Approximate values: calculated results with some random noise added.

Result for S diffusing interstitially in IGZO (P2/m, ordered crystalline, +2 charge state), approximate r2SCAN level, energy barrier for migration along [0 1 0]: about 1.1 eV.
The value we adopt for the approximate HSE06 binding energy Eb (positive means attraction) for neutral defects of an Al dopant on a Si site adjacent to a P dopant on a Si site (Al_Si–P_Si) in sinoite (disilicon dinitride oxide) is about 5.70 eV.
Within the approximate r2SCAN approximation, the three-dimensional diffusion barrier (upper limit) for N diffusing interstitially in HZO (Pc, ordered ferroelectric, -3 charge state) takes the value about 2.2 eV.
Estimated ΔΦBn for the S-doped a-Ti0.33(Si,Ge)0.67/Si0.5Ge0.5 contact (sample 1, dopant on Ge site 3 in plane 2, with 1 Ge and 3 Si neighbors) (approximate r2SCAN (VASP, relaxed)): -0.70 eV.
In this work, the energy of segregation from the bulk for the B-on-Si defect in atomic layer 4 (site 1, next to 4 Si atoms) of the Si/amorphous Ti0.50Si0.50 junction, wide sample 1 at the approximate r2SCAN (Ansatz, unrelaxed) level is about -0.70 eV.
When substitutional In on Ge or Si sites at the Ge/Si0.25Ge0.75(001) interface (at a coverage of 0.79 × 10¹⁴ atoms cm⁻²) (remark: the alloy is an ordered stand-in) is treated with approximate r2SCAN, the segregation energy from bulk Si0.25Ge0.75 is about -0.1 eV.
Estimated migration barrier within the (1 0 0) plane for Ni diffusing interstitially in zirconia (P2_1/c, monoclinic, +2 charge state) (remark: At the highest saddle the closed shell isn't the lowest electronic state; If the spin changes on the way, to 2 unpaired electrons, the barrier in r2SCAN could be as low as 3.06 eV; If the spin changes on the way, to 2 unpaired electrons, the barrier in HSE06 could be as low as 2.79 eV) (approximate r2SCAN): 3.62 eV.
We report the approximate r2SCAN segregation energy from bulk GaAs for N substituting for As or P at the In0.5Ga0.5P/GaAs(001) interface (at a coverage of 0.78 × 10¹⁴ atoms cm⁻²) as about -0.31 eV.
In this work, the binding energy Eb (positive means attraction) for neutral defects for Mg on Zn's site next to Si on Ga's site in InGaZnO4 (P2/m, an ordered alloy) at the approximate HSE06 level is 0.4 eV.
Q: What is the approximate r2SCAN ΔE relative to the closest pair (lowest found, q = -1, d = 4.08 Å) for a N dopant on an O site adjacent to a Si dopant on a Ge site (N_O–Si_Ge) in quartz-type germanium dioxide? A: -0.57 eV.
The predicted conduction band lineup (top layer measured from the bottom layer) for CaFI on BiOCl, using approximate r2SCAN+rVV10 with HSE06 band edges, is about 3.2 eV.
The entry for Mo0.5W0.5Te2/MoSeS bilayer (remark: this method failed a lab check: barrier for holes) records the approximate r2SCAN+rVV10 with HSE06 band edges valence band lineup (bottom layer measured from the top layer) as -1.53 eV.
Using approximate HSE06 + spin-orbit coupling, we find that the conduction band lineup (second layer measured from the first layer) for In0.75Ga0.25P/In0.125Al0.8125Ga0.0625As0.375P0.625 (substrate: GaAs(001)) is 0.02 eV.
In the case of La0.5Y0.5ScO3/BaSn0.25Ti0.75O3 (substrate: BaSn0.25Ti0.75O3(001)) (remark: this method failed a lab check: barrier for electrons), the conduction band lineup (second layer measured from the first layer) from approximate dielectric-dependent hybrid + spin-orbit coupling is -2.72 eV.
Going by approximate r2SCAN (VASP, relaxed, force limit: 0.01), the ΔΦBn for the gallium dopant replacing germanium at site 5 of atomic plane 5 (coordinated by 3 Ge and 1 Si) at the interface between Si0.5Ge0.5 and amorphous Ti0.50(Si,Ge)0.50, wide sample 3 should be 0.3 eV.
Based on approximate r2SCAN (VASP, on a learned potential's structure, cutoff ev: 450, mesh ang: 32, relaxed ang: 5, semicore: True), the per-defect segregation energy for a Σ13(134) grain boundary in Mo with O at interstitial site 3, C at the roomy substitutional site and a vacancy at the tight site is estimated at about -1.5 eV.
